Thanks — so Rb7Bi2ICl14 has an ML-estimated band gap of 2.52 eV, right?
Thanks — so Rb4Ag9(GeS3)4 has an ML-estimated band gap of 2.73 eV, right?